crystal; symmetry; case; functional; remark; result
tetragonal F2 Fe2 Mg1 O8 P2; #99; -; ML-r2SCAN+U; without LO-TO splitting; highest phonon wavenumber at q = 0 (without LO–TO splitting) 1154 cm^-1
amorphous (MgO)0.428(In2O3)0.157(HfO2)0.314(Ga2O3)0.101; -; -; ML-r2SCAN+rVV10; a learned potential made the glass; mass density ρ_m 6.36 g/cc
monoclinic C2H6CdO6; #14; -; ML-HSE06; -; static dielectric constant κ 5.38
tetragonal C1 Ge1 Ni1; #109; neutral Ni monovacancy (V_{Ni}), Ni-rich; ML-r2SCAN; -; ΔE_f 1.19 eV
orthorhombic Ir1 V5; #67; -; ML-r2SCAN; -; plasma energy ħω_p 5.15 eV
tetragonal Ca1 O5 Pd1 Tb2; #127; (101) slab; ML-r2SCAN; 4f levels left out; IP 4.55 eV
monoclinic Ba1 Se2; #15; F-on-Se substitution (F_{Se}); ML-r2SCAN+rVV10 with HSE06 band edges; further charges may be stable; trap level E_t − E_v (0/+) 0.45 eV
VNi2Ga on AlN(0001); -; -; ML-r2SCAN with HSE06 band edges; this method failed a lab check; n-type Schottky barrier 2.40 eV
Ba2GeO3; P-31m; -; ML-HSE06 with spin-orbit coupling where it matters, over all directions; -; m_e* 0.82 m_e
amorphous Al2O3–ZrO2 (94.2 mol% Al2O3, 5.8 mol% ZrO2); -; -; ML-r2SCAN; a learned potential made the glass; ε_s 8.9
orthorhombic ZrSi(001) deposited on tetragonal WSi2(001), coincidence cell 3; -; -; ML-r2SCAN+rVV10; this method failed a lab check; ideal work of separation (W_sep) 3.06 J/m^2
InSe; Pnnm; As on Se's site, in the growth that favours it most; ML-r2SCAN with HSE06 band edges; further charges may be stable; formation energy for E_F in the middle of the band gap 0.82 eV
rhombohedral Cl15 Hg5 K1 Tl1; #146; -; ML-r2SCAN+rVV10; -; m_e* 9.1 m_e
InGaSb (In content 18.75%)–In0.9375Ga0.0625As0.3125P0.6875 heterointerface, pseudomorphic on InP(001); -; -; ML-HSE06+SOC; this method failed a lab check; barrier height for electrons going from the first layer to the second layer -0.57 eV
monoclinic Co1 Mn1 Se3 Tl1; #11; -; ML-r2SCAN; -; bulk modulus B 23.7 GPa
AlGaAs (Al content 37.5%)–In0.125Al0.25Ga0.625As0.125Sb0.875 heterointerface, pseudomorphic on InP(001); -; -; ML-HSE06+SOC; this method failed a lab check; barrier height for electrons going from the first layer to the second layer 0.34 eV
tetragonal In1 K1 S2; #140; temperature: 300; ML-r2SCAN; -; isotopically pure average lattice thermal conductivity at 300 K (r2SCAN, BTE) 2.63 W/(m·K)
tetragonal Ba6 Fe8 S15; #87; (210) slab; ML-r2SCAN; -; surface energy per unit area 0.50 J/m^2
monolayer ZrSe3/Sb(01-12); -; -; ML-r2SCAN+rVV10; -; ideal work of separation (unrelaxed) 0.47 J/m^2
Ba2NF; C2/c; -; ML-HSE06; -; high-frequency dielectric constant 4.49
monolayer ZrNCl/RhTe2; -; -; ML-r2SCAN+rVV10 with HSE06 band edges; this method failed a lab check; n-type Schottky barrier 0.50 eV
tetragonal Cu1 P1 Pt5; #123; -; ML-r2SCAN; -; plasma energy ħω_p 5.26 eV
Ca(111)/Ta2O5(111); -; -; ML-r2SCAN+rVV10; this method failed a lab check; separation work 2.02 J/m^2
triclinic Ir2 Nb1 Sb1 Sn1 Zr1; #2; -; ML-r2SCAN; -; ε_elec from r2SCAN 17.5
ZnTe–ZnS0.25Se0.25Te0.5 heterointerface, pseudomorphic on InP(001); -; -; ML-HSE06+SOC; this method failed a lab check; barrier height for holes going from the first layer to the second layer 0.52 eV
monoclinic Cr1 Mn4 Ru1; #5; -; ML-r2SCAN; -; rigidity modulus 76 GPa
Mo3Ta gate on amorphous Al2O3, with 7 interfacial O atoms per nm²; -; -; ML-r2SCAN; "a learned potential made the glass; this method failed a lab check"; effective workfunction Φ_eff 4.72 eV
monolayer BiOCl on ZrSiTe; -; -; ML-r2SCAN+rVV10; -; ideal work of separation (unrelaxed) 0.20 J/m^2
amorphous (B2O3)0.371(K2O)0.353(SiO2)0.276; -; -; ML-r2SCAN with HSE06's shift; "a learned potential made the glass; this method failed a lab check"; estimated optical band gap (Tauc) 6.16 eV
orthorhombic Nb4 O17 Sr1 Ti3; #63; -; ML-r2SCANh; -; high-frequency dielectric constant 4.82
tetragonal Fe3 H14 Hf3 Li3; #123; -; ML-PBEsol; -; estimated E_g 0.00 eV
monoclinic Ca1 F4 O1 Se1 Y2; #4; -; ML-r2SCAN; -; static dielectric constant κ 12.8